Machine-learning estimates, not calculations

gallium nitride, complex formed by an antimony-on-gallium substitution and the nitrogen self-interstitial by ML-estimated HSE06 → binding energy (positive = bound) for neutral pair from neutral constituents 2.08 eV
HfZrO4 (space group Pc), La on Hf's site next to a vacancy of Hf, an ordered alloy by ML-estimated HSE06 (remark: shallow levels aren't counted) → (2−/3−) thermodynamic transition level below the conduction band edge 3.67 eV
gallium phosphide, complex formed by a calcium-on-gallium substitution and an interstitial hydrogen atom by surrogate HSE06 → binding energy (positive = bound) for (Ca_Ga-H_i)[2−] formed from Ca_Ga[−] + H_i[−] -0.19 eV
alpha-quartz silica (space group P3221), complex formed by a potassium-on-silicon substitution and a silicon vacancy by ML-predicted HSE06 → binding energy (positive = bound) for Fermi energy at the conduction band edge -4.76 eV
α-Al2O3 (space group R-3c), Sn on Al's site next to W on Al's site by ML-predicted HSE06 (remark: shallow levels aren't counted) → (3−/4−) thermodynamic transition level above the valence band edge 8 eV
silicon, zinc–vacancy pair moving on the silicon sublattice, q=+2 by surrogate r²SCAN → migration barrier 1.23 eV
magnesium oxide, complex formed by a gallium-on-oxygen substitution and a scandium-on-magnesium substitution by ML-predicted HSE06 (remark: shallow levels aren't counted) → (+/0) thermodynamic transition level above the valence band edge 3.14 eV
tetragonal zirconia, tantalum interstitial migration, q=+3 by ML-predicted HSE06 → migration barrier 2.47 eV
anatase (titanium dioxide), complex formed by a zirconium-on-titanium substitution and a zirconium-on-titanium substitution by surrogate HSE06 → binding energy (positive = bound) for Fermi energy at the conduction band edge -0.06 eV
diamond-cubic Ge (space group Fd-3m), C on Ge's site next to Nb on Ge's site by estimated HSE06 → binding energy (positive = bound) for (C_Ge-Nb_Ge)[+] formed from C_Ge[0] + Nb_Ge[+] 0.22 eV
cubic Y2O3 (space group Ia-3), interstitial Fe next to interstitial H by estimated HSE06 → binding energy (positive = bound) for (Fe_i-H_i)[−] formed from Fe_i[0] + H_i[−] 0.18 eV
4H-silicon carbide, complex formed by a gallium-on-carbon substitution and a silicon vacancy by ML-HSE06 → binding energy (positive = bound) for (Ga_C-V_Si)[0] formed from Ga_C[0] + V_Si[0] 3.53 eV